# Surrogate-model predictions for materials that may not exist

When F6IIn (R-3) is calculated with ML-r2SCAN + spin-orbit coupling, the r2SCAN gap with the coupling is 3.12 eV.

When Ca3Ir4Si2 (P-62m) is calculated with ML-DFT (r2SCAN), the width of hyperbolic range is 0.000 eV.

When ZnGeSe (C2/m) is calculated with ML-r2SCAN+rVV10, the highest plasma frequency is 0.99 eV.

We ran ML-DFT (r2SCAN) on LaDy2SnCu (P4/mmm) and found that its elastic constant (C12) is 38 GPa.

When Cs3Fe2I9 (P-3m1) is calculated with ML-r2SCAN+U+rVV10, the gap slope with pressure is -91 meV/GPa.

We ran ML-DD-r2SCANH with spin-orbit coupling on Zr2O3(OH)2 (P21/c) and found that its excess of the least direct gap over the band gap by DD-r2SCANH is 0.028 eV.

When the (001) surface of Ca7Sn16IrO32 (P1) (from the bulk band edges) is calculated with ML-DFT (r2SCAN), the electron affinity is 3.55 eV.

When NiO5SrTm2 (P-1) is calculated with ML-r2SCAN shifted to the HSE06 gap, the birefringence at 589 nm is 0.047.